Approximate values: calculated results with some random noise added.

For the pairing energy (positive means attraction) for neutral pair from neutral constituents for Zr on Si's site next to Zr on Si's site in alpha-quartz SiO2 (P3221), the approximate HSE06 value is about -0.72 eV.
Using approximate HSE06, we find that the pairing energy (positive means attraction) for neutral pair from neutral constituents for a Ta–Sc defect pair (TaHf–ScHf) in HZO (HfZrO4) (Pc, an ordered alloy) is about 4.36 eV.
Method: approximate HSE06; property: pairing energy (positive means attraction) for neutral pair from neutral constituents; structure: an O–C defect pair (O(i)–C(Ge)) in germanium (Ge); value: 0.2 eV.
Approximate HSE06 pairing energy (positive means attraction) for neutral pair from neutral constituents for Ge on Si's site next to Te on Si's site in diamond cubic Si (Fd-3m): -0.5 eV.
Using approximate HSE06, we find that the pairing energy (positive means attraction) for neutral pair from neutral constituents for a Cd–C defect pair (CdGa–CGa) in gallium nitride (GaN) is 3.8 eV.
As for Li on Ga's site next to S on O's site in β-Ga2O3 (C2/m), the pairing energy (positive means attraction) for neutral pair from neutral constituents with approximate HSE06 comes out at 2.7 eV.
Modelling an Y–Ge defect pair (YZr–GeZr) in monoclinic zirconium dioxide (P2_1/c) with approximate HSE06, one finds that the pairing energy (positive means attraction) for neutral pair from neutral constituents is 1.49 eV.
Method: approximate HSE06; property: pairing energy (positive means attraction) for neutral pair from neutral constituents; structure: P on N's site next to interstitial H in wurtzite GaN (P63mc); value: about -0.14 eV.
For a vacancy–N defect pair (VGe–NGe) in germanium (Ge), the approximate HSE06 pairing energy (positive means attraction) for neutral pair from neutral constituents is 2.0 eV.
Evaluating the pairing energy (positive means attraction) for neutral pair from neutral constituents for an Y–Ta defect pair (YHf–TaHf) in polar orthorhombic hafnia (Pca2_1) with approximate HSE06 gives about 4.3 eV.
With the approximate HSE06 functional, the pairing energy (positive means attraction) for neutral pair from neutral constituents for a vacancy of Te next to a vacancy of Zn in ZnTe (F-43m) (remark: v_Te can rearrange into a lower defect) works out to about 3.25 eV.
The approximate HSE06 functional places the pairing energy (positive means attraction) for neutral pair from neutral constituents for Sc on Hf's site next to Sc on Hf's site in HfZrO4 (Pc, an ordered alloy) at about 0.87 eV.
The approximate HSE06 pairing energy (positive means attraction) for neutral pair from neutral constituents for a Sr–Mg defect pair (SrHf–MgHf) in ferroelectric orthorhombic hafnia (remark: the host may rearrange around Mg_Hf–Sr_Hf(0); the host may rearrange around Mg_Hf(0)) is about 2.32 eV.
The pairing energy (positive means attraction) for neutral pair from neutral constituents for an Y–Nb defect pair (YTi–NbTi) in anatase titanium dioxide (I4_1/amd), according to approximate HSE06, is 2.92 eV.
Using approximate HSE06, we find that the pairing energy (positive means attraction) for neutral pair from neutral constituents for Mg on B's site next to S on N's site in BN (F-43m) is about 5.05 eV.
Applied to Mg on Hf's site next to Si on Hf's site in HfO2 (Pca21) (remark: the host may rearrange around Mg_Hf–Si_Hf(0); the host may rearrange around Mg_Hf(0)), approximate HSE06 gives the pairing energy (positive means attraction) for neutral pair from neutral constituents as 1.80 eV.
Applied to Al on Hf's site next to Ti on Hf's site in HfZrO4 (Pc, an ordered alloy) (remark: Al_Hf–Ti_Hf can rearrange into a lower defect), approximate HSE06 gives the pairing energy (positive means attraction) for neutral pair from neutral constituents as 0.35 eV.
